# Surrogate-model predictions (not calculations)

Task: estimate the ML-r²SCAN result for Bi3RuSe7 (bismuth ruthenium selenide) (C2221).
Answer: magnetisation 0.013 T

Task: estimate the ML-r²SCAN+U result for La3CoO6 (lanthanum cobalt oxide) (Cmc21).
Answer: magnetisation 0.281 T

Q: What does ML-r²SCAN+rVV10 give for C16H15Br3S2 (P-1)?
A: The volume is 11.6 Å³/atom.

Q: What does ML-r²SCAN with spin–orbit coupling give for C8H10I14O4 (Pmc21)?
A: The conduction spin splitting is 10.7 meV.

Q: What does ML-r²SCAN+rVV10 give for NbO3 (niobium oxide) (P21/m) (T/K = 300)?
A: The four phonon percent of heat carrying phonons scattering is 9.1.

Q: What does ML-r²SCAN give for YScS (Pmmn)?
A: The hydrostatic bulk modulus is 65 GPa.

Q: What does ML-r²SCAN give for ordered Sr1.2Ca1.8P2Pd4 (C2/m)?
A: The interband ε2 (5 eV) is 5.49.

Q: What does ML-r²SCAN give for Y2O2Se (Cc) (at 300 K)?
A: The lattice thermal diffusivity is 4.5 mm²/s.